Task: estimate the ML-TASK result for orthorhombic LiZn2H4NCl2 (Pna21).
Answer: predicted E_gap 5.43 eV